Predictions of a model fitted to DFT for materials that may not exist (not simulated directly):

We ran ML-r2SCAN meta-GGA on the (110) surface of ZrSi$_{2}$O$_{6}$ in C2/c, no. 15 and found that its ionisation energy is 7.3 eV. We ran ML-r2SCAN meta-GGA on the largely disordered CrHf/a-ZrO$_{2}$ interface (remark: a learned potential made the glass; this method failed a lab check) and found that its EWF is 3.6 eV.